{"formula": "hexagonal WSe2 (0001) with a rhombohedral CdCl2 (0001) overlayer, fit 2", "xc": "ML-r2SCAN+rVV10", "remark": "this method failed a lab check", "work of separation (WoS) [J/m^2]": 0.2}
{"formula": "rhombohedral SrSn2As2 (0001) with a cubic ScPd3 (100) overlayer", "xc": "ML-r2SCAN+rVV10", "remark": "this method failed a lab check", "work of separation (WoS) [J/m^2]": 1.9}